Surrogate-model predictions for real and hypothetical materials (not simulated directly):

Gallium on the copper site in Cu₈Ga₃AsN₄O₈ (P2₁) was studied in ML-r2SCAN with HSE06 band edges (remark: further charges may be stable), where its transition level above valence band (+1/0) equals 1.09 eV.
Within ML-DFT-PBEsol, YLaO₃ (Pnma) is found to have a formation energy of -3.53 eV per atom.
Within ML-r2SCAN+rVV10, Mn₃BiLa₆N₂ (C2/m) is found to have a formation energy of -0.72 eV per atom.
monolayer PbI2 on Bi(0001) was studied in ML-r2SCAN+rVV10 with HSE06 band edges (remark: this method failed a lab check), where its electron barrier equals -0.09 eV.
Within ML-DFT (r2SCAN), Rh₆CaAs₄ (P-6m2) is found to have a phonon-limited resistivity at 300 K of 59 μΩ cm.
Within ML-DFT (r2SCAN), the a-SiO₂/a-HfO₂ heterostructure with a ternary oxide interlayer of 75 cation% Nd and 25 cation% Sc (remark: a learned potential made the glass; this method failed a lab check; the HfO2 is largely crystalline) is found to have a threshold shift of -0.492 V.
Rh₃NbSc₄ (P4/mmm) was studied in ML-DFT (r2SCAN), where its plasma frequency equals 3.91 eV.
Gd on In's site in InSb (P63mc) was studied in an ML model of the study of a defect (r2SCAN, against HSE06's band edges) (remark: further charges may be stable), where its defect's formation energy in mid-gap, under the growth that favours it equals 1.45 eV.
lithiotantite (Ta₃LiO₈) was studied in ML-DFT (r2SCAN) (remark: without LO-TO splitting), where its highest zone-center phonon equals 934 cm⁻¹.
Within ML-r2SCAN+rVV10, CdSb₂ (Pna2₁) is found to have a mean lattice thermal conductivity with one isotope of each element at 300 K by the Boltzmann equation in r2SCAN of 3.14 W/(m K).
SnGa₂CoO₆ (Ibca) was studied in ML-r2SCAN+U, where its estimated band gap equals 1.76 eV.
Within ML-DFT (r2SCAN), Ag4CS4 (P42/n) is found to have a static dielectric constant of 11.3.